Estimated by a model fitted to DFT

## YbIn(111) on top of YMg(100)
ML-estimated r2SCAN+rVV10 results
work of separation: 2.31 J/m²

## calcium carbonate (0001) on top of hexagonal boron nitride (0001)
ML-estimated r2SCAN+rVV10 results
work of separation: 0.29 J/m²

## Zr3O(0001) on top of Co2MnSi(110)
ML-estimated r2SCAN+rVV10 results
work of separation: 4.18 J/m²

## lead(100) on top of silica(100) (P41212)
ML-estimated r2SCAN+rVV10 results
remark: this method failed a lab check: work of separation
work of separation: 1.44 J/m²

## zinc selenide (100) on top of potassium tetrafluoroaluminate (001)
ML-estimated r2SCAN+rVV10 results
work of separation: 0.2 J/m²

## Pt3Ge2(001) on top of titanium disilicide (111) (Fddd)
ML-estimated r2SCAN+rVV10 results
work of separation: 2.07 J/m²

## PtCoO2(0001) on top of Ag2BaSnS4(100)
ML-estimated r2SCAN+rVV10 results
remark: this method failed a lab check: work of separation
work of separation: 2.75 J/m²

## ScPtSb(110) on top of lithium antimonide (110)
ML-estimated r2SCAN+rVV10 results
work of separation: 1.77 J/m²

## tetrapalladium sulfide (100) on top of dititanium oxide (01-11)
ML-estimated r2SCAN+rVV10 results
work of separation: 3.88 J/m²

## germanium monosulfide (100) on top of CaZnF4(112)
ML-estimated r2SCAN+rVV10 results
work of separation: 0.34 J/m²

## titanium(0001) on top of ytterbium disilicide (10-11)
ML-estimated r2SCAN+rVV10 results
work of separation: 3.32 J/m²

## Pm(0001) on top of lithium iodide (100)
ML-estimated r2SCAN+rVV10 results
remark: this method failed a lab check: work of separation
work of separation: 0.7 J/m²

## zirconium molybdate (001) on top of lutetium orthovanadate (100)
ML-estimated r2SCAN+rVV10 results
work of separation: 0.64 J/m²

## nickel fluoride (100) on top of lithium niobate (11-20)
ML-estimated r2SCAN+rVV10 results
work of separation: 1.99 J/m²

## tantalum carbide (100) on top of potassium bromide (110)
ML-estimated r2SCAN+rVV10 results
remark: this method failed a lab check: work of separation
work of separation: 0.46 J/m²

## ditantalum silicide (101) on top of Zr5Si3(10-11)
ML-estimated r2SCAN+rVV10 results
work of separation: 4.21 J/m²

## P42/nmc HfO2(101) on I-42m Ag2BaGeS4(110)
ML-estimated r2SCAN+rVV10 results
work of separation: 0.63 J/m²

## tantalum arsenide (001) on top of Zr3GeO8(101)
ML-estimated r2SCAN+rVV10 results
remark: this method failed a lab check: work of separation
work of separation: 0.39 J/m²

## Hf5Al3N(10-11) on top of monoclinic molybdenum ditelluride (001)
ML-estimated r2SCAN+rVV10 results
work of separation: 1.43 J/m²

## PdCoO2(01-12) on top of V2Se9(110)
ML-estimated r2SCAN+rVV10 results
remark: this method failed a lab check: work of separation
work of separation: 0.89 J/m²

## Ru2B3(10-10) on top of lead selenide (110)
ML-estimated r2SCAN+rVV10 results
remark: this method failed a lab check: work of separation
work of separation: 1.48 J/m²

## P63/mmc Ru(10-10) on Fm-3m GeTe(111)
ML-estimated r2SCAN+rVV10 results
remark: this method failed a lab check: work of separation
work of separation: 2.61 J/m²

## Ba3SnO(110) on top of MgPd(110)
ML-estimated r2SCAN+rVV10 results
work of separation: 1.01 J/m²

## Fm-3m LuS(100) on Fm-3m TiN(100)
ML-estimated r2SCAN+rVV10 results
work of separation: 1.05 J/m²